Machine-learning estimates, not calculations

Calculations on a substitutional W impurity at the Hf site next to interstitial O (W(Hf)–Oᵢ) in polar orthorhombic hafnium(IV) oxide (No. 29) with ML-predicted DFT-HSE06 yield a binding energy of the complex for (W(Hf)-Oᵢ)⁶⁻ from W(Hf)⁴⁻ + Oᵢ²⁻ (energy cost of separating the pair) of -0.12 eV.